Rough figures, taken from calculations and perturbed at random

Calculations on a complex of one H atom in an interstitial position and Mg substituting for Zn at nearest-neighbour separation in wurtzite ZnO with approximate HSE06 yield a neutral binding energy of 0 eV. With approximate HSE06, we obtain for the nearest-neighbour pair of H at an interstitial site and Sn at a site normally held by Si in silicon a binding energy of the complex formed via Sn_Si(0) + H_i(+1) → Sn_Si–H_i(+1) of -0.11 eV. Calculations on the first-neighbour pair formed by one Mg atom in place of a host Ga atom and C occupying one As site in zinc-blende GaAs with approximate HSE06 yield a binding energy (positive if they attract) (Fermi level at mid-gap) of -0.35 eV. With approximate HSE06, we obtain for a complex of C substituting for Al and an O_i interstitial in alpha-Al2O3 (remark: C_Al–O_i(-7) is lower with its parts further apart; the host may rearrange around C_Al–O_i(-7); some electrons of C_Al–O_i(-7) may be the host's own; C_Al–O_i(-7) may not be converged; the host may rearrange around C_Al(-3)) a binding energy (positive if they attract) (Fermi level at the conduction band's bottom) of 0.98 eV. With approximate HSE06, we obtain for a complex of S on the N site and S substituting for N in wurtzite AlN a complex binding energy, S_N(0) + S_N(+1) → S_N–S_N(+1) of 0.02 eV. With approximate HSE06, we obtain for Li on the Ga site paired with a H atom at an interstitial site in wurtzite GaN (P63mc) a binding energy (attraction positive) for Li_Ga(-1) + H_i(+1) → Li_Ga–H_i(0) of 1.67 eV. Calculations on a complex of N replacing a C atom and an O_C substitution in 4H-SiC (P63mc) with approximate HSE06 yield a complex binding energy with E_F at the conduction band's bottom of 0.77 eV. With approximate HSE06, we obtain for the N_S-Nb_Mo complex in bulk 2H-MoS2 a charge-neutral pair binding energy of 0.36 eV. With approximate HSE06, we obtain for the Hf_Zr substitutional defect with Mg on the Zr sublattice as its nearest neighbour in monoclinic ZrO2 (remark: the host may rearrange around Hf_Zr–Mg_Zr(+1); the host may rearrange around Mg_Zr(+1)) a pair binding energy (Hf_Zr(0) + Mg_Zr(+1) → Hf_Zr–Mg_Zr(+1)) of 0.38 eV. Calculations on Ti occupying one In site next to one N atom in place of a host O atom in bixbyite In2O3 with approximate HSE06 yield a neutral-state association energy of 1.27 eV. With approximate HSE06, we obtain for As on C's site next to S on C's site in cubic diamond (C) (remark: As_C–S_C(+3) may not be converged) an association energy for As_C(+1) + S_C(+2) → As_C–S_C(+3) of -3.35 eV. With approximate HSE06, we obtain for Se on P's site next to a vacancy of In in ZB InP (remark: Se_P–v_In can rearrange into a lower defect; v_In can rearrange into a lower defect) a binding energy (positive if they attract) (Se_P(+1) + v_In(-2) → Se_P–v_In(-1)) of 0.77 eV. With approximate HSE06, we obtain for C on O's site next to Zr on Hf's site in monoclinic HfO2 a binding energy, neutral complex from neutral partners of -0.18 eV. With approximate HSE06, we obtain for the Zn_Ga-Ga_i pair in β-Ga2O3 a binding energy of the neutral pair of 4.49 eV. Calculations on a complex of aluminum on the germanium site and a hydrogen interstitial in diamond-cubic Ge (Fd-3m) with approximate HSE06 yield a binding energy (positive if they attract) (Fermi level at the conduction band's bottom) of 0.37 eV. Calculations on a missing O atom beside Na replacing a Mg atom in MgO (Fm-3m) with approximate HSE06 yield a binding energy (attraction positive) for Na_Mg(-1) + v_O(+2) → Na_Mg–v_O(+1) of 1.76 eV.